Machine-learning estimates, not calculations

{"formula": "Cu(100) on V3Ge(100)", "xc": "ML-predicted r2SCAN+rVV10", "work of separation [J/m²]": 3.3}
{"formula": "ErMg(110) on TiO2(110) (P42/mnm)", "xc": "ML-predicted r2SCAN+rVV10", "remark": "this method failed a lab check: work of separation", "work of separation [J/m²]": 2.9}
{"formula": "AlN(10-10) on Ca2Sn(100)", "xc": "ML-predicted r2SCAN+rVV10", "work of separation [J/m²]": 1.5}
{"formula": "PdTe(10-10) on Ta2B(001)", "xc": "ML-predicted r2SCAN+rVV10", "work of separation [J/m²]": 3.2}
{"formula": "Ba3P2O8(0001) on MgCl2(0001)", "xc": "ML-predicted r2SCAN+rVV10", "work of separation [J/m²]": 0.2}
{"formula": "Cs(100) on PbZrO3(001)", "xc": "ML-predicted r2SCAN+rVV10", "remark": "this method failed a lab check: work of separation", "work of separation [J/m²]": 0.7}
{"formula": "tetragonal MoO2(001) on Pd4S(001)", "xc": "ML-predicted r2SCAN+rVV10", "work of separation [J/m²]": 2.2}
{"formula": "ScAs(100) on LaRu2(110)", "xc": "ML-predicted r2SCAN+rVV10", "work of separation [J/m²]": 2.3}
{"formula": "P63/mmc Zr3Al3C5(0001) on Fm-3m Co(111)", "xc": "ML-predicted r2SCAN+rVV10", "work of separation [J/m²]": 3.4}
{"formula": "Y2C3(110) on BaMgF4(010)", "xc": "ML-predicted r2SCAN+rVV10", "remark": "this method failed a lab check: work of separation", "work of separation [J/m²]": 1.1}
{"formula": "KLaS2(10-11) on Bi4Te3(10-14)", "xc": "ML-predicted r2SCAN+rVV10", "work of separation [J/m²]": 0.5}
{"formula": "Pd4Se(100) on Sr2ZnN2(001)", "xc": "ML-predicted r2SCAN+rVV10", "remark": "this method failed a lab check: work of separation", "work of separation [J/m²]": 2}
{"formula": "P4/mbm Hf3Si2(110) on F-43m ZrCoBi(110)", "xc": "ML-predicted r2SCAN+rVV10", "remark": "this method failed a lab check: work of separation", "work of separation [J/m²]": 3.2}
{"formula": "R-3m NaRhO2(0001) on Fm-3m Ar(111)", "xc": "ML-predicted r2SCAN+rVV10", "work of separation [J/m²]": 0.2}
{"formula": "TiNiSn(100) on rhombohedral CuAlO2(01-12)", "xc": "ML-predicted r2SCAN+rVV10", "work of separation [J/m²]": 1.2}
{"formula": "Mo(100) on HoHg(100)", "xc": "ML-predicted r2SCAN+rVV10", "work of separation [J/m²]": 3.5}
{"formula": "LaSn3(100) on Ir(110)", "xc": "ML-predicted r2SCAN+rVV10", "work of separation [J/m²]": 3.9}
{"formula": "InTe(111) on ZnTe(110)", "xc": "ML-predicted r2SCAN+rVV10", "remark": "this method failed a lab check: work of separation", "work of separation [J/m²]": 0.4}
{"formula": "I4/mmm Pt2Si(100) on Pm-3m LaB6(111)", "xc": "ML-predicted r2SCAN+rVV10", "work of separation [J/m²]": 2.1}
{"formula": "orthorhombic perovskite BaTiO3(100) on SiGe(110)", "xc": "ML-predicted r2SCAN+rVV10", "work of separation [J/m²]": 1.3}
{"formula": "Fm-3m CaSe(100) on Fm-3m SrTe(100)", "xc": "ML-predicted r2SCAN+rVV10", "work of separation [J/m²]": 0.3}
{"formula": "Im-3m Na(100) on Pmmn CuTe(001)", "xc": "ML-predicted r2SCAN+rVV10", "work of separation [J/m²]": 1}
{"formula": "SrO2(001) on CaHCl(001)", "xc": "ML-predicted r2SCAN+rVV10", "work of separation [J/m²]": 0.2}
{"formula": "RuAl(110)/Si-terminated Mo5Si3(110) stack", "xc": "ML-predicted r2SCAN+rVV10", "remark": "this method has passed no lab check, and failed one on pairs that react", "work of separation [J/m²]": 4}
{"formula": "YH2(111) on ZrTe(10-11)", "xc": "ML-predicted r2SCAN+rVV10", "work of separation [J/m²]": 1.6}
{"formula": "Al3Sc(111)/Ti2N(110) stack", "xc": "ML-predicted r2SCAN+rVV10", "remark": "this method has passed no lab check, and failed one on pairs that react", "work of separation [J/m²]": 3}
{"formula": "SrPd5(10-10) on InPS4(100)", "xc": "ML-predicted r2SCAN+rVV10", "remark": "this method failed a lab check: work of separation", "work of separation [J/m²]": 1.9}
{"formula": "TiIr3(111) on PtTe(0001)", "xc": "ML-predicted r2SCAN+rVV10", "work of separation [J/m²]": 2.1}
{"formula": "Pd(100) on MgSiAs2(001)", "xc": "ML-predicted r2SCAN+rVV10", "remark": "this method failed a lab check: work of separation", "work of separation [J/m²]": 3.4}
{"formula": "TaO2(100) on Sr2NBr(10-14)", "xc": "ML-predicted r2SCAN+rVV10", "remark": "this method failed a lab check: work of separation", "work of separation [J/m²]": 0.6}
{"formula": "NiSb(10-10) on SnS(100)", "xc": "ML-predicted r2SCAN+rVV10", "remark": "this method failed a lab check: work of separation", "work of separation [J/m²]": 0.4}
{"formula": "Cu(110) on SrMg(100)", "xc": "ML-predicted r2SCAN+rVV10", "work of separation [J/m²]": 2.4}